These calculated values have been blurred a little, so none is exact

- 4H-carborundum, complex formed by the C self-interstitial and a H interstitial: approximate HSE06 binding energy (positive if they attract) (C_i(0) + H_i(-1) → C_i–H_i(-1)) 1.78 eV
- monoclinic hafnium(IV) oxide, complex formed by Ti substituting for Hf and a N interstitial: approximate HSE06 (remark: Ti_Hf–N_i can rearrange into a lower defect) transition level above valence band (+1/-1) 1.96 eV